Output of a DFT surrogate (not first-principles results).

We ran ML-r2SCAN and HSE06 on F8GePd (P2) and found that its maximum effective transverse piezoelectric coefficient e31,f is 0.107 C/m2.
When AgCuLa2Se4 (I-4) is calculated with ML-r2SCAN, the maximum effective transverse piezoelectric coefficient e31,f is 0.354 C/m2.
We ran ML-r2SCAN on CsHO4Te (P1) and found that its maximum effective transverse piezoelectric coefficient e31,f is 0.213 C/m2.
When AlBiGa2S6 (C2) is calculated with ML-r2SCAN, the maximum effective transverse piezoelectric coefficient e31,f is 0.43 C/m2.
We ran ML-r2SCAN on As2Cs2Fe3 (R3m) and found that its maximum effective transverse piezoelectric coefficient e31,f is 0.151 C/m2.
We ran ML-r2SCAN+rVV10 and r2SCAN on Cs9ScIn2S9 (I4mm) and found that its maximum effective transverse piezoelectric coefficient e31,f is 0.135 C/m2.
We ran ML-r2SCAN+rVV10 and r2SCAN on CsBe6Sb3Te2 (P1) and found that its maximum effective transverse piezoelectric coefficient e31,f is 0.267 C/m2.
When BaB4S7 (Pmn21) is calculated with ML-r2SCAN, the maximum effective transverse piezoelectric coefficient e31,f is 0.177 C/m2.
When Na3Y(CO3)3 (Ama2) is calculated with ML-r2SCAN, the maximum effective transverse piezoelectric coefficient e31,f is 0.357 C/m2.
We ran ML-r2SCAN+rVV10 and r2SCAN on oxygen (P3_121) and found that its maximum effective transverse piezoelectric coefficient e31,f is 0.254 C/m2.
When CaMg2In2N4 (Cm) is calculated with ML-r2SCAN, the maximum effective transverse piezoelectric coefficient e31,f is 1.36 C/m2.
When Al4S21Sn8Zn5 (P1) is calculated with ML-r2SCAN, the maximum effective transverse piezoelectric coefficient e31,f is 0.37 C/m2.